Estimates, from a fitted model

Table. ML-estimated atomic volume [Å³].
P3Mg2Ga3: 19.76
P2Cu3Sn: 15.61
CsKSnF6: 17.99
SnH2 (Pnma, orthorhombic): 16.75
LuPdF7: 13.78
Cs2SeBr6: 34.1
K2.1Rb0.9Fe2Se4: 29.2
Mo0.84N0.16O2: 13.57